Machine-learning estimates, not calculations

Q: What does estimated HSE06 give for molybdenum at a gallium site next to yttrium at a gallium site in zinc-blende GaAs?
A: The binding energy (attraction positive) for Mo_Ga(+1) + Y_Ga(0) → Mo_Ga–Y_Ga(+1) is 0.11 eV.

Task: estimate the ML-HSE06 result for an O interstitial beside C substituting for O in α-Al2O3 (remark: shallow levels aren't counted).
Answer: ε(+6/+4) above the valence band maximum 0.3 eV

Q: What does ML-DFT-HSE06 give for a pair made of interstitial Mn and interstitial vanadium in C in Fd-3m (remark: shallow levels aren't counted)?
A: The (4+/2+) CTL above the VBM is 0.5 eV.

Q: What does ML-predicted HSE06 give for one Ti atom in place of a host Mg atom next to the P-on-Mg substitution in MgO in Fm-3m?
A: The binding energy (positive if they attract) (Fermi level at the valence band's top) is -1.73 eV.

Q: What does estimated HSE06 give for La on Hf's site next to a vacancy of Zr in HfZrO4 in Pc (an ordered alloy)?
A: The binding energy of the -5 complex is -0.12 eV.

Task: estimate the surrogate HSE06 result for C on La's site next to interstitial F in hexagonal La2O3.
Answer: binding energy (positive if they attract) (C_La(+1) + F_i(0) → C_La–F_i(+1)) 0.77 eV

Q: What does ML-estimated HSE06 give for substitutional S on the Se site with the V_W defect as its nearest neighbour in 2H-WSe2?
A: The energy lowering upon pairing, S_Se(0) + v_W(0) → S_Se–v_W(0) is 0.35 eV.

Q: What does ML-HSE06 give for Si on the Hf sublattice and substitutional Ni on the Hf site on neighbouring sites in monoclinic HfO2 (remark: shallow levels aren't counted)?
A: The ε(+1/0) above the valence band maximum is 0.76 eV.

Q: What does ML-predicted HSE06 give for the Ge-on-Be substitution and Nb occupying one Be site on neighbouring sites in wurtzite BeO in P63mc (remark: shallow levels aren't counted)?
A: The ε(-1/-2) − E_V is 8.27 eV.

Q: What does surrogate HSE06 give for the Hf_In-P_Ga pair in CuAu-I ordered InGaAs2 (an ordered alloy)?
A: The binding energy (positive if they attract) (Hf_In(+1) + P_Ga(0) → Hf_In–P_Ga(+1)) is 0.19 eV.

Q: What does ML-predicted HSE06 give for Na on Ga's site next to a vacancy of Ga in monoclinic Ga2O3 (remark: shallow levels aren't counted)?
A: The 0/-1 level, VBM-referenced is 1.74 eV.

Q: What does ML-estimated HSE06 give for a complex of one B atom in place of a host Zr atom and substitutional Hf on the Zr site at nearest-neighbour separation in zircon (ZrSiO4) (remark: shallow levels aren't counted)?
A: The -1/-2 charge-state transition energy above the VBM is 6.03 eV.